Estimates for ideal, clean interfaces

- 3C-Ag(111) on hexagonal WC(10-11): surrogate r²SCAN+rVV10 ideal work of separation 2.7 J m-2
- monoclinic Ta2O5(100) on monoclinic SrGa4O7(100): surrogate r²SCAN+rVV10 ideal work of separation 1.9 J m-2
- tetragonal Sr2ZnN2(110) on InSe(0001) (P-6m2): surrogate r²SCAN+rVV10 ideal work of separation 0.4 J m-2
- Immm Ti3B4(001) on R-3m Ti8C5(01-15): surrogate r²SCAN+rVV10 ideal work of separation 3.9 J m-2
- cubic YIr2(111) on trigonal HfS2(0001): surrogate r²SCAN+rVV10 (remark: this method failed a lab check: work of separation) ideal work of separation 1.9 J m-2
- rhombohedral AgScO2(01-12) on tetragonal PbClF(001): surrogate r²SCAN+rVV10 ideal work of separation 0.5 J m-2
- P63/mmc PtSn(10-10) on Cmc21 Bi2GeO5(100): surrogate r²SCAN+rVV10 (remark: this method failed a lab check: work of separation) ideal work of separation 1.2 J m-2
- Pnma PdGe(011) on Fm-3m Al(100): surrogate r²SCAN+rVV10 ideal work of separation 1.9 J m-2